Calculated results with some random noise added

Ge replacing a Ga atom next to Mn in place of one Ga atom in wurtzite GaN (space group P63mc) was studied in approximate HSE06, where its binding energy of the complex formed via Ge_Ga(+1) + Mn_Ga(-1) → Ge_Ga–Mn_Ga(0) equals 0.91 eV.
Within approximate r2SCAN, P in interstitial configuration, q = -1 in HfZrO4 (ordered ferroelectric) is found to have a migration energy (along [0 0 1]) of 0.23 eV.
One Ta atom in place of a host Hf atom adjacent to Zr substituting for Hf in polar orthorhombic HfO2 was studied in approximate HSE06 (remark: some electrons of Ta_Hf–Zr_Hf(-4) may be the host's own), where its -3/-4 charge-state transition energy above the VBM equals 4.98 eV.
Within approximate HSE06, substitutional N on the O sublattice paired with Zr in place of one Al atom in α-Al2O3 is found to have a E(0/-1) − E_VBM of 6.88 eV.
Li on Al's site next to a vacancy of N in wurtzite AlN was studied in approximate HSE06, where its binding energy for all-neutral constituents equals 5.28 eV.
Interstitial C in the first coordination shell of one Cl atom in place of a host C atom in 4H-SiC was studied in approximate HSE06 (remark: Cl_C–C_i(+1) has rearranged away from the named sites), where its Fermi-level-dependent binding energy at the valence band's top equals -2.09 eV.
The Pt_Si-H_i complex in diamond cubic Si (space group Fd-3m) was studied in approximate HSE06, where its binding energy evaluated at the valence band's top equals 1.05 eV.
The C_O-Mg_Zr pair in monoclinic ZrO2 (space group P21/c) was studied in approximate HSE06, where its location of ε(+2/0) above the valence band edge equals 3.85 eV.